## NaBaAlH6 (Pnma)
ML-r2SCAN results
estimated bandgap energy: 3.3 eV